Estimated by a model fitted to DFT

Task: estimate the ML-estimated HSE06 result for the P_Si-K_i complex in β-Si3N4 [P63/m].
Answer: neutral-state association energy 3.8 eV

Task: estimate the ML-estimated HSE06 result for a complex of Ta substituting for Hf and an extra, interstitial Na atom in monoclinic HfO2.
Answer: binding energy when E_F lies at the host's own trapped hole's level -0.11 eV

Q: What does estimated HSE06 give for an interstitial Cu atom as a nearest neighbour of Ti on the Si sublattice in 4H-SiC [P63mc]?
A: The binding energy (positive if they attract) (between neutral defects) is 0.92 eV.

Task: estimate the ML-predicted HSE06 result for Be on Zr's site next to interstitial Fe in baddeleyite (ZrO2).
Answer: binding energy (positive if they attract) (Be_Zr(0) + Fe_i(+3) → Be_Zr–Fe_i(+3)) 1.63 eV

Task: estimate the surrogate HSE06 result for the 1NN complex of one Cr atom in an interstitial position with S occupying one N site in wurtzite AlN [P63mc].
Answer: binding energy (positive if they attract) (S_N(+1) + Cr_i(0) → S_N–Cr_i(+1)) 0.32 eV

Task: estimate the estimated HSE06 result for an extra Ga atom between lattice sites immediately neighbouring the Nb_Ga substitutional defect in wurtzite GaN.
Answer: fixed-charge binding energy for Nb_Ga(+1) + Ga_i(+1) → Nb_Ga–Ga_i(+2) 0.71 eV

Q: What does surrogate HSE06 give for Na occupying one Zr site paired with Si at a site normally held by O at nearest-neighbour distance in HfZrO4 [Pc] (an ordered alloy)?
A: The pair binding energy at total charge +1 is 3.51 eV.